Neural-network predictions for known or invented materials (not calculations).

With an ML model of a learned potential, we obtain for non-crystalline silicon tantalum yttrium oxynitride (Ta/(Si+Ta+Y) = 0.41, Y/(Si+Ta+Y) = 0.15, N/(N+O) = 0.37) a ρ of 5.5 g cm⁻³.
Calculations on non-crystalline Te₀.₅₆Se₀.₂₉Ge₀.₁₁Ga₀.₀₄ with an ML model of a learned potential yield a ρ of 5.1 g cm⁻³.
With an ML model of a learned potential, we obtain for non-crystalline silicon yttrium lanthanum oxynitride (Y/(Si+Y+La) = 0.23, La/(Si+Y+La) = 0.14, N/(N+O) = 0.36) a ρ of 4.0 g cm⁻³.
With an ML model of a learned potential, we obtain for non-crystalline S₀.₅₂Se₀.₂₂Sb₀.₁₅Si₀.₁₁ a ρ of 3.2 g cm⁻³.
Calculations on amorphous Si90Ta5La5 oxynitride with 22% N with an ML model of a learned potential yield a ρ of 3.0 g cm⁻³.
With an ML model of a learned potential, we obtain for non-crystalline Te₀.₄₃Si₀.₃Se₀.₂₁S₀.₀₆ a ρ of 3.8 g cm⁻³.
With an ML model of a learned potential, we obtain for amorphous S77Ta14Sc9 oxynitride with 30% N a ρ of 3.9 g cm⁻³.
Calculations on amorphous Si43La41Ta16 oxynitride with 23% N with an ML model of a learned potential yield a ρ of 5.3 g cm⁻³.
Calculations on non-crystalline silicon lanthanum oxynitride (La/(Si+La) = 0.11, N/(N+O) = 0.28) with an ML model of a learned potential yield a ρ of 3.0 g cm⁻³.
With an ML model of a learned potential, we obtain for non-crystalline Te₀.₂₇Se₀.₂₅Si₀.₂₂Ga₀.₁₅Ge₀.₁₁ a ρ of 4.4 g cm⁻³.
Calculations on non-crystalline Si₀.₇Y₀.₃O₁.₈₅ with an ML model of a learned potential yield a ρ of 3.1 g cm⁻³.
With an ML model of a learned potential, we obtain for non-crystalline Se₀.₆₉Ge₀.₂₂As₀.₀₉ a ρ of 4.0 g cm⁻³.
With an ML model of a learned potential, we obtain for non-crystalline Te₀.₂₈Ge₀.₂Si₀.₁₈Ga₀.₁₈S₀.₁₆ a ρ of 4.3 g cm⁻³.
Calculations on amorphous S66Mg34 oxynitride with 34% N with an ML model of a learned potential yield a ρ of 3.2 g cm⁻³.
Calculations on amorphous As24Sb12S64 with an ML model of a learned potential yield a ρ of 3.2 g cm⁻³.
Calculations on non-crystalline silicon lanthanum aluminum oxynitride (La/(Si+La+Al) = 0.33, Al/(Si+La+Al) = 0.16, N/(N+O) = 0.4) with an ML model of a learned potential yield a ρ of 4.3 g cm⁻³.
Calculations on non-crystalline Y₀.₄₇Ge₀.₂₈Al₀.₂₅O₁.₆₄ with an ML model of a learned potential yield a ρ of 4.3 g cm⁻³.
Calculations on non-crystalline Se₀.₅₃Ge₀.₁₉Sb₀.₁₇Ga₀.₁₁ with an ML model of a learned potential yield a ρ of 4.9 g cm⁻³.
With an ML model of a learned potential, we obtain for amorphous Ge24Bi11Te65 a ρ of 5.5 g cm⁻³.
With an ML model of a learned potential, we obtain for non-crystalline silicon yttrium aluminum oxynitride (Y/(Si+Y+Al) = 0.14, Al/(Si+Y+Al) = 0.03, N/(N+O) = 0.26) a ρ of 2.9 g cm⁻³.
With an ML model of a learned potential, we obtain for non-crystalline Te₀.₃₆Ga₀.₂₆Se₀.₂₁As₀.₁₇ a ρ of 5.0 g cm⁻³.
With an ML model of a learned potential, we obtain for non-crystalline Al₀.₃₉Si₀.₃₁Ta₀.₂₃Y₀.₀₇O₁.₈₉ a ρ of 4.0 g cm⁻³.
With an ML model of a learned potential, we obtain for non-crystalline Si₀.₈₂Sr₀.₁Mg₀.₀₈O₁.₈₂ a ρ of 2.5 g cm⁻³.
Calculations on non-crystalline silicon strontium oxynitride (Sr/(Si+Sr) = 0.22, N/(N+O) = 0.35) with an ML model of a learned potential yield a ρ of 3.1 g cm⁻³.
With an ML model of a learned potential, we obtain for non-crystalline As₀.₅₃Te₀.₄₇ a ρ of 5.3 g cm⁻³.
Calculations on amorphous Al65Si35 oxynitride with 22% N with an ML model of a learned potential yield a ρ of 2.8 g cm⁻³.
Calculations on amorphous Si5Sb11Te84 with an ML model of a learned potential yield a ρ of 5.7 g cm⁻³.
With an ML model of a learned potential, we obtain for non-crystalline As₀.₃₇Te₀.₂₇S₀.₂₂Si₀.₁₄ a ρ of 3.9 g cm⁻³.
With an ML model of a learned potential, we obtain for amorphous Mg48Al43Si9 oxide a ρ of 2.8 g cm⁻³.
Calculations on amorphous Ge26Si9Se65 with an ML model of a learned potential yield a ρ of 3.8 g cm⁻³.
With an ML model of a learned potential, we obtain for amorphous Si59Ti41 oxynitride with 39% N a ρ of 3.3 g cm⁻³.
With an ML model of a learned potential, we obtain for non-crystalline silicon strontium yttrium oxynitride (Sr/(Si+Sr+Y) = 0.17, Y/(Si+Sr+Y) = 0.03, N/(N+O) = 0.35) a ρ of 3.1 g cm⁻³.